Surrogate-model predictions

According to ML-HSE06, Mg on Hf's site next to S on O's site in HfO2 in Pca21 (remark: shallow levels aren't counted) has a E(+2/0) − E_VBM of 2.15 eV.

At the ML-predicted HSE06 level, Bi on C's site next to Te on C's site in 4H-SiC shows a charge-conserving binding energy for Bi_C(+1) + Te_C(0) → Bi_C–Te_C(+1) of 0.31 eV.